| crystal | space group | functional | imaginary part of the interband dielectric function at 5 eV |
|---|---|---|---|
| PtSc5 | Cm | ML-r2SCAN | 6.9 |